These calculated values have been blurred a little, so none is exact.

We consider a (10-11) grain boundary in ruthenium with oxygen occupying interstitial position 2, for which the approximate r2SCAN (Ansatz, on a learned potential's structure, cutoff ev: 700, mesh ang: 32) mean segregation energy ΔE_seg per point defect is -1.76 eV.
The predicted E_bind (> 0 is attractive) for neutral defects for Al on Zr's site next to Y on Zr's site in monoclinic ZrO2 (P21/c) (remark: the host may rearrange around Al_Zr–Y_Zr(0)), using approximate hybrid DFT (HSE06), is 2.1 eV.
In this work, the segregation energy from bulk Al₀.₂₅Ga₀.₇₅As for Se in place of As at the interface of Al0.25Ga0.75As on GaAs(001) (1.56×10¹⁴ per cm²) at the approximate hybrid DFT (HSE06) level is -0.01 eV.
For the metastable charge-state transition level (+/0) under the CBM of zirconium-site strontium paired with zirconium-site tantalum (Sr_{Zr}–Ta_{Zr}) in m-ZrO₂ (remark: the host may rearrange around Sr_Zr–Ta_Zr(+1)), approximate hybrid DFT (HSE06) yields 4.0 eV.
For the charge-state transition level (+/0) referenced to the VBM of interstitial C next to interstitial C in 4H-SiC (P63mc), approximate hybrid DFT (HSE06) yields 1.00 eV.
This section concerns a Σ = 9 (221) grain boundary in Mo with solute S in interstitial void 2, whose mean segregation energy ΔE_seg per point defect in approximate DFT (r2SCAN) is about -2.57 eV.
Using approximate hybrid DFT (HSE06), we find that the segregation energy from bulk In₀.₅Ga₀.₅P for Sb_As or Sb_P at the In₀.₅Ga₀.₅P/GaAs(001) interface (1.56 × 10¹⁴ atoms per square centimeter) is about -0.16 eV.
If you need the E_bind (> 0 is attractive) for Mg_{Si}⁰ + P_{Si}⁺ ⇌ (Mg_{Si}–P_{Si})⁺ for silicon-site magnesium paired with silicon-site phosphorus (Mg_{Si}–P_{Si}) in alpha-quartz SiO₂ (P3₂21) (remark: the host may rearrange around Mg_Si–P_Si(+1); the host may rearrange around Mg_Si(0)), approximate DFT (r2SCAN) gives 0.9 eV.
For reference, the approximate hybrid DFT (HSE06) charge-state transition level (0/−) under the CBM for Si on Zr's site next to Ti on Zr's site in monoclinic ZrO2 (P21/c) is 1.86 eV.
With approximate DFT (r2SCAN), the free energy of solute segregation to grain boundaries for the Ti(Ta) alloy at 850 K is -0.2 eV.
Going by approximate hybrid DFT (HSE06), the metastable charge-state transition level (+/0) under the CBM for silicon-site phosphorus paired with silicon-site phosphorus (P_{Si}–P_{Si}) in ZrSiO₄ (I4₁/amd) should be 0.87 eV.
The entry for antimony replacing germanium or silicon at the interface between the Ge layer and the Si₀.₂₅Ge₀.₇₅(001) substrate (0.79 × 10¹⁴ atoms per square centimeter) (remark: the alloy is an ordered stand-in) records the approximate DFT (r2SCAN) segregation energy from bulk Si₀.₂₅Ge₀.₇₅ as about -0.06 eV.
Applied to Nb₂O₅(111) on ScTaO₄(010), approximate r2SCAN+rVV10 with HSE06 band edges gives the band offset VBM(film) − VBM(substrate) as 0.00 eV.
